# Neural-network predictions for known or invented materials

## Fr3In2Cl5F30 [R-3]
ML-r²SCAN results
hole mass: 43 m_e

## Ga15H15Cl2N3O4 [P-1]
ML-r2SCAN+rVV10 results
hole mass: 4 m_e

## Sn2VCl6 [Immm]
ML-r2SCAN+U+rVV10 results
hole mass: 7 m_e

## Ba3SO2F8 [P2_1/c]
ML-r²SCAN results
hole mass: 17 m_e

## Zn2Fe3Sb(PO4)6 [R3]
ML-r2SCAN+U results
hole mass: 4 m_e

## Ba3Sb2 [Pnma]
ML-r2SCAN+rVV10 results
hole mass: 0.9 m_e

## Ba2ZnNi3S3O3 [P2_1/c]
ML-r²SCAN results
hole mass: 2.7 m_e

## LaMg2CrN4 [Pmn2_1]
ML-r²SCAN results
hole mass: 4 m_e

## TlLu7Ta8O32 [C2]
ML-r2SCAN+U results
hole mass: 6 m_e

## MgHgSI [Pbam]
ML-r²SCAN results
hole mass: 1.2 m_e

## C8H10CuN4O6 [P-1]
ML-r2SCAN+rVV10 results
hole mass: 19 m_e

## CsCdInTe3 [Cmcm]
ML-r2SCAN, averaged at 300 K, over all directions results
mean hole mass: 0.6 mₑ

## Cu2Cd2Zn2GeS7 [Imm2]
ML-r²SCAN results
hole mass: 0.9 m_e

## KYGeTe3 [P2_1/m]
ML-r2SCAN+rVV10 results
hole mass: 0.9 m_e

## NaFe3O2F6 [P-3m1]
ML-r²SCAN results
hole mass: 6 m_e

## Ca6Sb4PdPt [P2_1/c]
ML-r2SCAN+rVV10 results
hole mass: 0.5 m_e

## Hg2Pt3O8 [R-3m]
ML-r²SCAN results
hole mass: 2.3 m_e

## SnSi3O8 [Immm]
ML-r2SCAN, averaged at 300 K, over all directions results
mean hole mass: 1.4 mₑ

## CaAlVO6 [P-31c]
ML-r²SCAN results
hole mass: 3 m_e

## Sr3CrO6 [Cmc2_1]
ML-r²SCAN results
hole mass: 3.2 m_e

## MnGa6Ag2GeTe13 [Pmn2_1]
ML-r2SCAN+rVV10 results
hole mass: 1.0 m_e

## Sn4Mo3RuO16 [I-4c2]
ML-r2SCAN+U results
hole mass: 5 m_e

## Na4OCl2 [Cm]
ML-r²SCAN results
hole mass: 10 m_e

## TlLaGeS4 [P21]
ML-r2SCAN+rVV10 results
hole mass: 1.0 m_e

## Cu2NpBr6 [P2_1/c]
ML-r2SCAN+rVV10 results
hole mass: 9 m_e

## BiSb3Se6 [R-3m]
ML-HSE06 + spin-orbit coupling results
hole mass: 0.24 m_e

## CuP4Se3I [Cmce]
ML-r2SCAN+rVV10 results
hole mass: 1.3 m_e

## Cs2Na3H5 [C2/m]
ML-r²SCAN results
hole mass: 2.1 m_e

## Rb4MgSr3Cl12 [Im-3m]
ML-r2SCAN+rVV10 results
hole mass: 3.1 m_e

## MnInCrCl6 [P312]
ML-r2SCAN+U+rVV10 results
hole mass: 1.6 m_e

## Na8In8PdPt3O24 [C2/m]
ML-r²SCAN results
hole mass: 4 m_e

## K3SiMoWO10 [C2/c]
ML-r²SCAN results
hole mass: 16 m_e